{"formula": "Ac2SiO5", "sg": "C2/c", "case": "(20-1) surface, from the bulk band edges", "xc": "ML-hybrid DFT (HSE06)", "VBM depth below vacuum [eV]": 6.54}
{"formula": "(011) Rb2AgPS4 surface", "sg": "P-1", "case": "from the bulk band edges", "xc": "ML-r²SCAN+rVV10", "VBM depth below vacuum [eV]": 4.48}